Y2Al3As2 [C2/m] was studied in ML-r2SCAN, where its AU equals 0.41.
Within ML-r2SCAN, LaScFe2P2 [P-43m] is found to have an AU of 0.50.
Within ML-r²SCAN+rVV10, C16H12Br2CuN4 [P-1] is found to have an AU of 4.6.
Within ML-r2SCAN, SmPd3Se4 [Pm-3n] is found to have an AU of 0.199.
Within ML-r2SCAN, Rh2AuSn [Fm-3m] is found to have an AU of 1.66.
LaMg2ZnGe [I4mm] was studied in ML-r2SCAN, where its AU equals 0.157.
Within ML-r2SCAN, Zr5MgCu6 [Immm] is found to have an AU of 0.49.
Ba4Sr2Zn3Ni6F30 [I41/a] was studied in ML-r²SCAN+U, where its AU equals 0.181.
Within ML-r2SCAN, SnRhIn5 [P4/mmm] is found to have an AU of 0.69.
Mg2HfCo9 [R-3m] was studied in ML-r2SCAN, where its AU equals 1.60.
Within ML-r²SCAN+rVV10, Bi2Se2Te [R3m] is found to have an AU of 1.31.
Within ML-r²SCAN+rVV10, Sr6AsP2N [P2_1/c] is found to have an AU of 0.63.
LiCrZrS4 [Cm] was studied in ML-r2SCAN, where its AU equals 1.82.
Sc3AuGeS7 [P6_3] was studied in ML-r²SCAN+rVV10, where its AU equals 0.90.
LaCoIn2Bi [P4/mmm] was studied in ML-r²SCAN+rVV10, where its AU equals 1.56.
Within ML-r2SCAN, VRuSi [Pnma] is found to have an AU of 0.36.
Within ML-r2SCAN, Pr3LiB7 [Cmcm] is found to have an AU of 0.36.
Within ML-r2SCAN, Lu6AlNb3Se18 [P1] is found to have an AU of 0.98.
Ho2Mo2C3 [C2/m] was studied in ML-r2SCAN, where its AU equals 0.31.
SrCa2YNi [P4/mmm] was studied in ML-r2SCAN, where its AU equals 0.245.
Rh4Si [I4/m] was studied in ML-r2SCAN, where its AU equals 0.70.
Within ML-r2SCAN, WIr4Al [F-43m] is found to have an AU of 0.277.
strontium dihydride [Pnma] was studied in ML-r2SCAN, where its AU equals 0.223.
BaAlN [Pmma] was studied in ML-r²SCAN+rVV10, where its AU equals 2.16.